{"compound": "Ti6Mn2Al3Si3", "space_group": "Amm2", "method": "ML-DFT-r2SCAN", "ε″ (interband, 1 eV)": 36.6}
{"compound": "Zn4Pd", "space_group": "I4/mmm", "method": "ML-DFT-r2SCAN", "reflectivity for light of wavelength 633 nm [%]": 73.9}
{"compound": "indium zinc sulfide", "space_group": "I-4", "method": "ML-r²SCAN+rVV10", "maximum phonon gap width Δω_max [cm⁻¹]": 47}
{"compound": "K2Ca2SbP", "space_group": "P4mm", "method": "ML-DFT-r2SCAN", "elastic constant C11 [GPa]": 46}
{"compound": "ZrPtSb4", "space_group": "P2/m", "method": "ML-DFT-r2SCAN", "Fermi-level density of states g(EF) in the presence of SOC [per eV per atom]": 0.327}
{"compound": "K4Sc3Tl6Cl19", "space_group": "Pmmn", "method": "ML-r²SCAN+SOC", "spin-splitting coefficient αVB [eV Å]": 0.0000}
{"compound": "Bi4NiSe3", "space_group": "Cmmm", "method": "ML-r²SCAN+rVV10", "ρ0λ product [×10⁻¹⁶ Ω m²]": 32.3}
{"compound": "SrB4O6Cl2", "space_group": "P21/c", "method": "ML-DFT-r2SCAN", "energy spacing of the two uppermost valence bands [eV]": 0.000}